Surrogate-model predictions

ML-predicted HSE06 gives substitutional lutetium on the zirconium sublattice next to substitutional silicon on the zirconium sublattice in monoclinic ZrO2 (space group P21/c) (remark: shallow levels aren't counted) a 0/-1 charge-state transition energy above the VBM of 0.93 eV. ML-predicted HSE06 gives the 1NN complex of the C_N substitutional defect with Be substituting for Si in β-Si3N4 a binding energy at E_F = the conduction band's bottom of -1.99 eV. ML-HSE06 gives substitutional Al on the Si site next to the vanadium interstitial in 4H-silicon carbide (space group P6₃mc) a binding energy (positive if they attract) (Al_Si(-1) + vanadium_i(0) → Al_Si–vanadium_i(-1)) of 0.33 eV. ML-predicted r2SCAN predicts that interstitial Mn in charge state +3 in GaAs (zinc-blende) has a migration barrier of 0.96 eV. ML-r2SCAN predicts that Ru(i) in the +4 charge state in CdTe (zinc-blende) has a migration barrier of 1.18 eV. ML-estimated r2SCAN predicts that Au_C with a neighbouring V_C in the 0 charge state in C (diamond-cubic) has a migration barrier of 8.69 eV. ML-predicted HSE06 predicts that a vacant N site next to a N vacancy in wurtzite GaN (remark: shallow levels aren't counted) has an energy of the +1/0 transition above the valence band top of 2.48 eV. surrogate HSE06 gives Sb on Si's site next to interstitial Li in alpha-quartz SiO2 (space group P3221) (remark: shallow levels aren't counted) a thermodynamic charge transition level (0/-2) from the valence band of 7.13 eV. ML-estimated HSE06 gives Mn at an interstitial site in the first coordination shell of interstitial O in β-Ga2O3 a binding energy evaluated at the host's own trapped hole's level of -0.85 eV. surrogate HSE06 predicts that the +1 state of As on O moving with a neighbouring V_O in Al2O3 (space group C2/m) (θ-phase) has a migration barrier of 2.88 eV. ML-predicted HSE06 predicts that Sc at a Si site next to Sr at a Si site in zircon-type HfSiO4 (remark: shallow levels aren't counted) has a ε(+2/+1) referenced to the valence band edge of 0.48 eV. estimated HSE06 predicts that the 1NN complex of a vacant Hf site with Te on the O sublattice in Hf0.5Zr0.5O2 in hafnia's polar orthorhombic form, with Hf and Zr in alternate (001) planes (remark: shallow levels aren't counted) has a ε(0/-2) − E_V of 2.71 eV. surrogate HSE06 gives an interstitial O atom paired with substitutional Sc on the In site at nearest-neighbour distance in bixbyite In2O3 (space group Ia-3) (remark: shallow levels aren't counted) a depth of the +2/+1 level below the CBM of 1.92 eV. surrogate r2SCAN gives Sr_int(+2) in Si2N2O (space group Cmc21) (orthorhombic) a long-range migration barrier of 1.13 eV. estimated HSE06 predicts that a complex of Ba at a Sn site and a K interstitial in rutile SnO2 (space group P42/mnm) has a binding energy at E_F = the valence band's top of -0.07 eV. ML-r2SCAN gives the +1 state of mobile interstitial Y in AlN (space group P63mc) (wurtzite) a diffusion barrier of 1.37 eV. ML-r2SCAN predicts that Ni(i) [+2] in In0.5Ga0.5As, with In and Ga in alternate (001) planes (the real alloy is mostly random) has a migration enthalpy of 0.65 eV. ML-estimated r2SCAN predicts that the interstitial Mn atom in charge state +3 in rhombohedral LaAlO3 has a migration barrier of 1.51 eV. ML-estimated HSE06 predicts that the N_O-C_i pair in cubic Sc2O3 has a binding energy of the +5 complex of 0.01 eV. ML-estimated HSE06 gives the Zn_In-Co_i pair in cubic InP (space group F-43m) a fixed-charge binding energy for Zn_In(-1) + Co_i(+1) → Zn_In–Co_i(0) of 0.53 eV. ML-estimated HSE06 gives Ag on Si's site next to interstitial N in diamond cubic Si (space group Fd-3m) a binding energy (positive if they attract) (Fermi level at the valence band's top) of 1 eV. surrogate HSE06 predicts that a nearest-neighbor pair of P substituting for Ga and a Mg_Zn substitution in InGaZnO4 (space group P2/m) (an ordered alloy) (remark: shallow levels aren't counted) has a +2/0 thermodynamic level below the CBM of 0.09 eV. surrogate HSE06 gives an extra H atom between lattice sites with P substituting for Zn as its nearest neighbour in wurtzite ZnO (remark: shallow levels aren't counted) a transition level above valence band (+2/0) of 2.48 eV. estimated HSE06 gives O replacing a S atom paired with interstitial Cu in bulk 2H-WS2 a fixed-charge binding energy (q = 0) of 0.18 eV. ML-estimated HSE06 predicts that interstitial Ni next to the Sb-on-Ge substitution in diamond-cubic Ge (space group Fd-3m) has a neutral complex dissociation energy of -0.07 eV. estimated HSE06 gives Be at an interstitial site and the Na interstitial side by side in monoclinic HfO2 (space group P21/c) a Fermi-level-dependent binding energy at the host's own trapped hole's level of -0.26 eV. estimated HSE06 gives Ge on Y's site next to Ti on Y's site in C-type Y2O3 (remark: shallow levels aren't counted) a transition level below conduction band (-1/-2) of 0.66 eV. estimated HSE06 gives the interstitial Te atom [+6] in zircon, ZrSiO4 a diffusion barrier of 2.21 eV. estimated r2SCAN predicts that Ag(i) with charge +2 in ZnTe (zinc-blende) has a kinetic barrier to long-range diffusion of 0.39 eV. ML-predicted r2SCAN predicts that Sc_i with charge +1 in WSe2 (bulk 2H) has a long-range migration barrier of 1.51 eV. ML-estimated HSE06 predicts that Y on Mo's site next to a vacancy of Mo in bulk 2H-MoS2 (remark: shallow levels aren't counted) has a transition level above valence band (0/-1) of 0.06 eV. surrogate r2SCAN predicts that Al_N–V_N pair in TiN (rock-salt) has a kinetic barrier to long-range diffusion of 3.81 eV.